Compound & Space group & System & Functional & Remark & Result \\
\hline
Np2LiRb2S6 & C2/m & - & ML-r²SCAN+rVV10 & - & me* 6.1 m_0 \\
Sr3YP3 & Cmce & - & ML-r²SCAN+rVV10 & - & effective mass of a hole (m*h) 0.85 m_0 \\
Ge/In0.4375Al0.1875Ga0.375As heterojunction on a (110) In0.17Ga0.83As substrate & - & - & ML-HSE06 with spin–orbit coupling & this method failed a lab check & conduction band offset (In0.4375Al0.1875Ga0.375As relative to Ge) 0.06 eV \\
Ti3GeC2 & Pm-3 & Ti migration by the interstitial mechanism, path: the easiest & ML-r²SCAN on a learned potential's paths & - & migration barrier 1.15 eV \\
Fm-3m PbS(111) on Cmcm BaPd(010) & - & - & ML-r²SCAN+rVV10 & this method failed a lab check & ideal work of separation (W_sep) 1.25 J m-2 \\
LiB6N4 & P-3 & (2-1-11) surface plane & ML-DFT-r2SCAN & - & work function φ 3.69 eV \\
Zn2PN3 (100) on top of Ba2ZrO4 (001) & - & - & ML-r²SCAN+rVV10 with HSE06 band edges & - & valence band offset (Zn2PN3 relative to Ba2ZrO4) 1.44 eV \\
Cd3YNa3I9 & R3 & - & ML-r²SCAN+rVV10 & - & effective mass of a hole (m*h) 3.03 m_0 \\